A fitted model's guesses for materials that may not exist (not calculations):

LaRh₃ on an InP(001) substrate
functional: ML-r2SCAN
interfacial energy per unit area (γ_int): -0.94 J/m^2

Sc₅GeO₅ (C2/m), (113) slab
functional: ML-r2SCAN
surface energy σ: 0.94 J/m^2

1L MoSe₂ contacted by ZrTe₂
functional: ML-r2SCAN+rVV10 with HSE06 band edges
remark: this method failed a lab check
Schottky barrier to the conduction band: 1.16 eV

1L MoSi₂N₄ contacted by TaC(100)
functional: ML-r2SCAN+rVV10
ideal work of separation (unrelaxed): 0.48 J/m^2

Pm-3m FeCo(110) on I41/amd ZrSiO4(110)
functional: ML-r2SCAN+rVV10
remark: this method failed a lab check
interface separation energy: 1.34 J/m^2

Ga₃DyCl₁₂ (P3₁12)
functional: ML-r2SCAN+rVV10
formation enthalpy: -1.69 eV atom⁻¹

P-3m1 HfS2(0001) on P-1 HfZrO4(001) [baddeleyite (001)]
functional: ML-r2SCAN+rVV10 with HSE06 band edges
band offset VBM(HfS₂) − VBM(HfZrO₄): 1.21 eV

Al₅Hf (I4/mcm), (100) slab
functional: ML-r2SCAN
surface energy σ: 1.29 J/m^2